Estimated by a model fitted to DFT

| formula | system | method | remark | result |
|---|---|---|---|---|
| m-HfO2 | Ta on Hf's site next to interstitial Cu | ML-HSE06 | shallow levels aren't counted | transition level above valence band (+1/0) 4.68 eV |
| θ-Al2O3 | nearest-neighbor pair of a Zn_Al substitution and Cd on the Al site | ML-predicted HSE06 | shallow levels aren't counted | location of ε(0/-1) above the valence band edge 1.02 eV |